* CsRa2BrO6 (space group No. 225), (111) surface: ML-r2SCAN E_vac − E_VBM 3.44 eV
* Sr2Sn3O8 (space group No. 12), (131) surface: ML-r2SCAN E_vac − E_VBM 6.10 eV
* ordered In0.8Ga0.2N (space group No. 4), (100) surface: ML-r2SCAN E_vac − E_VBM 5.29 eV
* Al3NbO6 (space group Cmc21), (100) surface: ML-r2SCAN E_vac − E_VBM 4.50 eV
* Sc2ON2H2 (space group No. 164), (10-12) surface: ML-r2SCAN E_vac − E_VBM 4.75 eV
* Ge4S3 (space group No. 62), (010) surface: ML-r2SCAN+rVV10 E_vac − E_VBM 5.11 eV
* CaGd4PbO8 (space group No. 164), (01-11) surface: ML-r2SCAN E_vac − E_VBM 4.64 eV
* LiSrSb (space group No. 194), (10-10) surface: ML-r2SCAN E_vac − E_VBM 3.32 eV
* Cd2MgTe3 (space group No. 44), (100) surface: ML-r2SCAN E_vac − E_VBM 5.82 eV
* K2SrMgBi2 (space group No. 26), (110) surface: ML-r2SCAN+rVV10 E_vac − E_VBM 2.54 eV
* In2Te2S (space group No. 44), (001) surface: ML-r2SCAN E_vac − E_VBM 5.97 eV
* Rb2AlF5 (rubidium pentafluoroaluminate) (space group No. 160), (10-11) surface: ML-r2SCAN E_vac − E_VBM 6.93 eV
* CaCl2 (calcium chloride) (space group No. 164), (0001) surface: ML-r2SCAN+rVV10 E_vac − E_VBM 8.51 eV
* K2NaFeF6 (space group R-3m), (01-12) surface: ML-r2SCAN+U E_vac − E_VBM 6.17 eV
* KNaCu2TeS (space group No. 59), (100) surface: ML-PBEsol E_vac − E_VBM 3.58 eV
* Fe2NiSiSe4 (space group No. 121), (102) surface: ML-r2SCAN+rVV10 E_vac − E_VBM 5.22 eV
* ordered Al0.5Ga1.5Se3 (space group No. 2), (010) surface: ML-r2SCAN+rVV10 E_vac − E_VBM 5.95 eV
* KSr2Si4S10F (space group No. 14), (001) surface: ML-r2SCAN E_vac − E_VBM 5.86 eV
* Sr5K2O8 (space group No. 71), (114) surface: ML-r2SCAN E_vac − E_VBM 3.00 eV
* K2CoBr4 (space group No. 62), (001) surface: ML-r2SCAN+rVV10 E_vac − E_VBM 5.88 eV
* Ba4SrLa2SeO7 (space group I4/mmm), (101) surface: ML-r2SCAN E_vac − E_VBM 3.33 eV
* Na3Er3Ti6Al4O24 (space group No. 111), (001) surface: ML-r2SCAN (remark: 4f levels left out) E_vac − E_VBM 5.34 eV
* LaGaWO6 (space group No. 11), (001) surface: ML-r2SCAN+rVV10 E_vac − E_VBM 7.19 eV
* Fr3LiF4 (space group No. 12), (20-1) surface: ML-r2SCAN E_vac − E_VBM 5.49 eV